Surrogate-model predictions

ML-predicted HSE06 run on wurtzite GaN, K_Ga-N_i complex (remark: shallow levels aren't counted) finished: ε(0/-1) above the valence band maximum = 1.61 eV
estimated HSE06 run on monoclinic HfO2 in P21/c, Fe on Hf's site next to Sr on Hf's site (remark: shallow levels aren't counted) finished: (0/-1) level measured from the valence band maximum = 1 eV
ML-HSE06 run on monoclinic ZrO2, nearest-neighbor pair of a F_i interstitial and a W_Zr substitution finished: neutral binding energy = 2.6 eV
ML-predicted HSE06 run on α-Al2O3, Te_O substitutional defect and Ge on the Al sublattice side by side finished: binding energy of the complex formed via Ge_Al(+1) + Te_O(+3) → Ge_Al–Te_O(+4) = -0.88 eV
estimated HSE06 run on diamond cubic Si in Fd-3m, Al on Si's site next to interstitial Cl finished: energy gain upon Al_Si(-1) + Cl_i(+1) → Al_Si–Cl_i(0) = 1 eV
ML-HSE06 run on 4H-SiC, Ga atom occupying a Si site paired with a N_i interstitial finished: Fermi-level-dependent binding energy at the conduction band's bottom = -0.55 eV
ML-predicted r2SCAN run on C in Fd-3m, interstitial Fe atoms in the +1 charge state, diamond-cubic finished: migration barrier = 1.34 eV
surrogate HSE06 run on monoclinic Ga2O3, Y_Ga-V_Ga complex finished: stabilization energy of the pair in Y_Ga(0) + v_Ga(-2) → Y_Ga–v_Ga(-2) = 0.44 eV